None of the values below was calculated or measured; each is a machine-learned estimate of what the named method would yield. Some random noise has been added.

ML-predicted HSE06 | a defect pair in cuprite Cu2O with an interstitial Pd atom next to an interstitial Cl atom (remark: all defects neutral) | binding energy | about 2.0 eV
In this work, the work of separation (relaxed separated slabs minus the joined interface, per unit area, with the impurity on its preferred side) for Sn(100) on W-ended CuAl2-type W2B(001) with 1.25 ML of S where the two meet (remark: not checked against measurements) at the ML-predicted r2SCAN level is about 0.3 J/m².
In ML-predicted HSE06, the pairwise binding energy associated with a single Pd atom replacing W in the first coordination shell of an extra Fe atom between lattice sites in bulk 2H-WSe2 (remark: all defects neutral) is about 2.47 eV.
Within the ML-predicted r2SCAN approximation, the energy of segregation (dopant at the optimal interface site minus dopant in the semiconductor) for one Bi atom in place of a host Si atom at the boundary between SiGe(001) and a film of Yb3Si5 (AlB2 type with ordered vacancies) (remark: an idealized interface) takes the value about -0.98 eV.
At the ML-predicted r2SCAN level, the interface segregation energy (referenced to the dopant inside the semiconductor, negative if the best interface site attracts it) for YPd3 (relaxed from COD 1522384) on Si(001) with a substitutional Bi atom at the interface (remark: an idealized interface) is -1.0 eV.
ML-predicted r2SCAN bulk-to-interface transfer energy (dopant energy at the best interface site minus that in the semiconductor) for a single vanadium interstitial at the Ge(111) face beneath a layer of Pd2Si (remark: an idealized interface): -2.55 eV.
The predicted impurity-modified work of separation for Os(0001) on RuSi(110) (caesium chloride structure) with O at 4.8 atoms per nm² where the two meet (remark: this method has passed no lab check, and failed one on pairs that react), using ML-predicted r2SCAN+rVV10, is 2.4 J/m2.
In the case of a layer of Pd(111) on a substrate of ZrO2(111) (baddeleyite structure) with 12.1 atoms/nm² of Mn sandwiched between them (remark: this method failed a lab check: a work of adhesion's change between two substrates), the relaxed work of separation (impurity left on the energetically preferred surface) from ML-predicted r2SCAN+rVV10 is 2.2 J/m².
Property: work of adhesion (energy per area to part the interface into relaxed surfaces, leaving the impurity where the energy is lower); system: C-ended W2C(110) (ζ-Fe2N structure) coated with W(110), with an amount of S equivalent to 0.41 ML at the boundary (remark: this method has passed no lab check, and failed one on pairs that react); ML-predicted r2SCAN+rVV10 value: 1.13 J/m².
